monoclinic Sr2TlSbO6 [P21/c] was studied in ML-r2SCAN, where its hole effective mass mh* equals 1.94 m_e. cubic Zn3CdSe4 [P-43m] was studied in an ML model of a calculation of effective masses (r2SCAN on HSE06's structure, without spin-orbit coupling), where its avg. mh* equals 0.72 m_e. tetragonal AmNaCl3 [P4/mbm] was studied in ML-r2SCAN+rVV10, where its hole effective mass mh* equals 10.8 m_e. tetragonal ZrLu2O5 [I-4m2] was studied in ML-r2SCAN+U, where its hole effective mass mh* equals 2.30 m_e. Within ML-r2SCAN+rVV10, monoclinic B6W3Se5S10 [C2] is found to have a hole effective mass mh* of 0.97 m_e. CsKPdH2 [I4mm] was studied in ML-r2SCAN, where its hole effective mass mh* equals 1.59 m_e. Within ML-r2SCAN, triclinic NbMn2Li5Na6O13 [P-1] is found to have a hole effective mass mh* of 11.7 m_e. rhombohedral InPaSm2K2F14 [R3] was studied in ML-r2SCAN, where its hole effective mass mh* equals 13.1 m_e. Within ML-r2SCAN, trigonal PuRhAcO6 [P312] is found to have a hole effective mass mh* of 5.9 m_e. Within ML-r2SCAN, Na9Sn2O8(VO3) [P1] is found to have a hole effective mass mh* of 25.9 m_e. monoclinic Sn2Ca3SrO8 [Pm] was studied in ML-r2SCAN, where its hole effective mass mh* equals 3.7 m_e. triclinic BiBe8RbCs2Te5Se6 [P-1] was studied in ML-r2SCAN+rVV10, where its hole effective mass mh* equals 1.08 m_e.